formula  symmetry  theory  predicted minimum direct band gap [eV]
F₁₂Rb₂Sr₅  #166  ML-HSE06 hybrid DFT  8.3